RbCuO2 (Cmcm) by ML-DFT (r2SCAN) -> r2SCAN-calculated ε_inf 3.6
KAuIn₂SeS₃ (P3m1, no. 156) by ML-DFT (r2SCAN) -> r2SCAN-calculated ε_inf 6.1
Pa2Cd2Sb2OF18 (Cc) by ML-DFT (r2SCAN) -> r2SCAN-calculated ε_inf 2.6
Li₂ZnSiSe₄ (I4̄2m, no. 121) by ML-DFT (r2SCAN) -> electronic part of the relative permittivity (εel) 5.2